| formula | symmetry | system | method | remark | result |
|---|---|---|---|---|---|
| Gd2Te4SO14 | P-1, triclinic | - | ML-DFT-r2SCAN | - | highest LO phonon frequency at Γ 1118 1/cm |
| Sr4CaScRuMoO12 | Pmmn, orthorhombic | - | ML-r2SCAN+U+rVV10 | - | net magnetization 0.001 T |
| Sc6Al9Ga4Pd2 | P-6m2 | - | ML-DFT-r2SCAN | - | interband part of Im ε(ω) at a photon energy of 1 eV 33.6 |
| Cs3AlS4 | P63mc, hexagonal | at 300 K | ML-r2SCAN+rVV10 | - | lattice thermal conductivity along the c axis 0.51 W/m-K |
| Nb2Ag6Te6S5 | P-1, triclinic | - | ML-r2SCAN+rVV10 | - | formation enthalpy with spin-orbit coupling -0.35 eV/atom |
| Ca2Ag4Zn3Sn | P-4m2 | - | ML-DFT-r2SCAN | - | formation enthalpy with spin-orbit coupling -0.22 eV/atom |
| Ba3Cr2NbO9 | P63/mmc | - | ML-DFT-r2SCAN | - | Debye velocity 4.12 km s⁻¹ |
| Cs2RbAsBr6 | Fm-3m, cubic | - | ML-DFT-r2SCAN | - | r2SCAN gap without SOC 3.15 eV |
| IrMoO5 | P21 | - | ML-r2SCAN+rVV10 | - | crystallographic density D_x 7.58 g/cm^3 |
| Pm-3m LaPd3(111) on P63/m LaBr3(10-10) | - | - | ML-r2SCAN+rVV10 with HSE06 band edges | this method failed a lab check | p-SBH 3.36 eV |
| AlCuAg4PdPt4 | Immm, orthorhombic | - | ML-DFT-r2SCAN | - | reflectivity (633 nm) 62.5 % |
| BaSr2In2Ge2 | R-3m, rhombohedral | - | ML-r2SCAN+rVV10 | - | ε_2 at 633 nm 15.8 |